ML-r2SCAN+rVV10 gives amorphous Nb87La13 oxide (remark: a learned potential made the glass) a formation energy E_f of -2.98 eV/atom.